hexagonal NaS6VW2 (P6_3/mcm), temperature: 300 by ML-r²SCAN+rVV10 -> mean lattice thermal conductivity with one isotope of each element at 300 K by the Boltzmann equation in r2SCAN 12.0 W/(m K)
tetragonal CdGa4MnS8 (P-4), 300 K by ML-DFT (r2SCAN) -> isotopically pure lattice thermal conductivity 7.5 W/(m K)
SbYO2(O2) (Cm), temperature: 300 by ML-DFT (r2SCAN) -> mean lattice thermal conductivity with one isotope of each element at 300 K by the Boltzmann equation in r2SCAN 7.4 W/(m K)
Nd2O3 (R-3c) by ML-DFT (r2SCAN) -> mean lattice thermal conductivity with one isotope of each element at 300 K by the Boltzmann equation in r2SCAN 9.0 W/(m K)
La3MgAlSe7 (P63), at 300 K by ML-r²SCAN+rVV10 -> isotopically pure lattice thermal conductivity 1.48 W/(m K)
rhombohedral F6MgPt (R-3), 300 K by ML-r²SCAN+U -> isotopically pure lattice thermal conductivity 9.9 W/(m K)
cubic Ag6CdCl8 (Fm-3m), 300 K by ML-r²SCAN+rVV10 -> isotopically pure lattice thermal conductivity 0.52 W/(m K)
monoclinic NaO32W12Y5 (P2/m), 300 K by ML-DFT (r2SCAN) -> isotopically pure lattice thermal conductivity 6.5 W/(m K)
monoclinic FIMg4N2 (Pm), 300 K by ML-DFT (r2SCAN) -> isotopically pure lattice thermal conductivity 4.1 W/(m K)
triclinic Ca2Cr4Fe2O14Te (P-1) by ML-DFT (r2SCAN) -> mean lattice thermal conductivity with one isotope of each element at 300 K by the Boltzmann equation in r2SCAN 6.3 W/(m K)
MnScGaO4 (Pnma), at 300 K by ML-DFT (r2SCAN) -> isotopically pure lattice thermal conductivity 7.2 W/(m K)
MgCd2ZnO4 (Imma), temperature: 300 by ML-r²SCAN+rVV10 -> mean lattice thermal conductivity with one isotope of each element at 300 K by the Boltzmann equation in r2SCAN 5.3 W/(m K)
IrGeAs (Pmn21), temperature: 300 by ML-r²SCAN+rVV10 -> mean lattice thermal conductivity with one isotope of each element at 300 K by the Boltzmann equation in r2SCAN 23.8 W/(m K)
tetragonal BaFe2O5Sm (P4/mmm), 300 K by ML-r²SCAN+U -> isotopically pure lattice thermal conductivity 5.1 W/(m K)
Co4Er6O13 (I-43m), at 300 K by ML-r²SCAN+U -> isotopically pure lattice thermal conductivity 5.0 W/(m K)
rhombohedral F4Sc2Se (R-3m), 300 K by ML-DFT (r2SCAN) -> isotopically pure lattice thermal conductivity 3.5 W/(m K)
monoclinic O8SiSnSr4 (C2/m) by ML-DFT (r2SCAN) -> mean lattice thermal conductivity with one isotope of each element at 300 K by the Boltzmann equation in r2SCAN 2.01 W/(m K)
orthorhombic BaCaS3Zn (Cmcm) by ML-r²SCAN+rVV10 -> mean lattice thermal conductivity with one isotope of each element at 300 K by the Boltzmann equation in r2SCAN 2.58 W/(m K)
rhombohedral lithium pyrosilicate (Li6Si2O7) (R-3) by ML-DFT (r2SCAN) -> mean lattice thermal conductivity with one isotope of each element at 300 K by the Boltzmann equation in r2SCAN 5.8 W/(m K)
hexagonal CGaOSc (P6_3mc), 300 K by ML-DFT (r2SCAN) -> isotopically pure lattice thermal conductivity 22.1 W/(m K)
orthorhombic AsBa4O10Ti2 (Cmce), 300 K by ML-r²SCAN+U -> isotopically pure lattice thermal conductivity 1.59 W/(m K)
monoclinic CrHgLi7Mn2O12Te (C2) by ML-DFT (r2SCAN) -> mean lattice thermal conductivity with one isotope of each element at 300 K by the Boltzmann equation in r2SCAN 3.5 W/(m K)
hexagonal AlGd3O9W (P6_3), 300 K by ML-DFT (r2SCAN) -> isotopically pure lattice thermal conductivity 2.78 W/(m K)
Na4CrO5 (I4) by ML-DFT (r2SCAN) -> mean lattice thermal conductivity with one isotope of each element at 300 K by the Boltzmann equation in r2SCAN 2.96 W/(m K)